Rough figures, taken from calculations and perturbed at random

formula, symmetry, case, functional, remark, result
α-quartz SiO2, -, complex of fluorine at an oxygen site and substitutional hafnium on the silicon sublattice, approximate HSE06, the host may rearrange around F_O(0), binding energy in the neutral charge state 0.98 eV
diamond (C), -, O_C-V_C complex, approximate HSE06, -, binding energy (positive if they attract) (O_C(+1) + v_C(0) → O_C–v_C(+1)) 4.87 eV
rutile TiO2, -, Mg on the Ti sublattice directly beside Ga at a site normally held by Ti, approximate HSE06, sensitive to the host's soft mode; Ga_Ti–Mg_Ti(0) may not be converged, "binding energy, neutral complex from neutral partners 0.12 eV"
wurtzite GaN, P63mc, 1NN complex of an interstitial H atom with substitutional P on the N site, approximate HSE06, -, reaction energy gain for P_N(0) + H_i(+1) → P_N–H_i(+1) -0.36 eV
monoclinic HfO2, -, Zr_Hf-Li_i pair, approximate HSE06, some electrons of Zr_Hf–Li_i(0) may be the host's own, reaction energy gain for Zr_Hf(0) + Li_i(0) → Zr_Hf–Li_i(0) 0.67 eV
4H-SiC, -, substitutional oxygen on the carbon sublattice next to a vacant carbon site, approximate HSE06, -, ε(+1/0) referenced to the valence band edge 1.95 eV
silicon, -, Zn on the Si site beside In at a Si site, approximate HSE06, -, binding energy of the pair in charge state -1 0.71 eV
β-Si3N4, -, Mg occupying one Si site and substitutional Si on the N site on neighbouring sites, approximate HSE06, -, ε(+3/+1) referenced to the valence band edge 1.44 eV
ZB GaAs, -, nearest-neighbor pair of silicon at a gallium site and copper on the gallium site, approximate HSE06, -, "binding energy, neutral complex from neutral partners 2.11 eV"
bulk 2H-MoS2, -, "extra, interstitial hydrogen atom beside rhenium on the molybdenum site", approximate HSE06, the donor level of Re_Mo is probably too deep, neutral binding energy 0.9 eV
MgO, Fm-3m, "interstitial palladium diffusion, rock-salt, charge 0", approximate r2SCAN, -, migration barrier (in all three dimensions) 0.24 eV
Si2N2O, -, "Co_int in the +1 charge state, orthorhombic, unpaired electrons: 2", approximate HSE06, -, migration barrier (along [0 0 1]) 0.49 eV
monoclinic ZrO2, -, nearest-neighbour pair of substitutional F on the O site and a single Ca atom replacing Zr, approximate HSE06, the host may rearrange around Ca_Zr–F_O(+1), location of ε(+1/-1) above the valence band edge 0.71 eV
"crystalline InGaZnO4, with Ga and Zn ordered in rows", -, Si-on-Ga substitution with one F atom in place of a host O atom as its nearest neighbour, approximate HSE06, -, binding energy for F_O(+1) + Si_Ga(+1) → F_O–Si_Ga(+2) 0.22 eV
Ga2O3, -, "S interstitial in the 0 charge state, β-phase", approximate HSE06, -, migration barrier (along [0 1 0]) 0.39 eV
α-Al2O3, R-3c, substitutional F on the O site next to interstitial H, approximate HSE06, -, location of ε(0/-2) above the valence band edge 7.36 eV